ML-r2SCAN predicts that glassy nickel-silicon-tellurium (34 at.% Ni, 24 at.% Si and 42 at.% Te) (remark: a learned potential made the glass) has a density (d) of 5.58 g cm⁻³.
ML-r2SCAN+rVV10 predicts that glassy tellurium-selenium (36 at.% Te and 64 at.% Se) (remark: a learned potential made the glass) has a density (d) of 4.92 g cm⁻³.
ML-r2SCAN+rVV10 predicts that glassy B-Si-P-O (cation ratio B:Si:P = 73:22:5) (remark: a learned potential made the glass) has a density (d) of 2.05 g cm⁻³.
ML-r2SCAN predicts that amorphous Ni72Hf22Ca6 (remark: a learned potential made the glass) has a density (d) of 10.17 g cm⁻³.
ML-r2SCAN+rVV10 predicts that glassy gallium-silver-selenium (65 at.% Ga, 25 at.% Ag and 10 at.% Se) (remark: a learned potential made the glass) has a density (d) of 6.59 g cm⁻³.
ML-r2SCAN+rVV10 predicts that glassy P-Ti-Ta-O (cation ratio P:Ti:Ta = 53:29:18) (remark: a learned potential made the glass) has a density (d) of 3.80 g cm⁻³.
ML-r2SCAN+rVV10 gives glassy (Zr<sub>0.69</sub>Ti<sub>0.31</sub>)O<sub>2</sub> (remark: a learned potential made the glass) a density (d) of 5.08 g cm⁻³.
ML-r2SCAN+rVV10 gives glassy germanium-tellurium-selenium (36 at.% Ge, 30 at.% Te and 34 at.% Se) (remark: a learned potential made the glass) a density (d) of 4.89 g cm⁻³.